Rough figures, taken from calculations and perturbed at random.

If approximate r2SCAN with HSE06 band edges is used for a VIr3/ZnO(0001) stack (remark: this method failed its lab check), the resulting Schottky barrier height for electrons is -1.1 eV.
In this work, the E_seg at the most stable site for lead in tantalum at 700 K at the approximate DFT (r2SCAN) level is about -0.50 eV.
At the approximate DFT (r2SCAN) level, the lowest energy found relative to the nearest-neighbour configuration for defects 3.53 Å apart in charge state +2 for Cl on O's site next to Hf on Ga's site in β-Ga2O3 (C2/m) is -0.37 eV.
What does approximate DFT (r2SCAN) give for the activation energy of diffusion of migration of the Pd(Rh)–v(Rh) pair in fcc metallic rhodium (Fm-3m)? about 3.52 eV.
Approximate hybrid DFT (HSE06) (2+/+) double donor level below the conduction band for the Y-Lu pair (Y(Hf)–Lu(Hf)) in baddeleyite-type hafnium dioxide (remark: the host may rearrange around Lu_Hf–Y_Hf(+2); the host may rearrange around Lu_Hf–Y_Hf(+1)): 5.4 eV.
In the case of LuPd(111) on a SrCaGe(001) substrate (remark: this method failed a lab check: a barrier's change between two metals on one substrate), the Schottky barrier height for holes from approximate r2SCAN+rVV10 with HSE06 band edges is 0.31 eV.
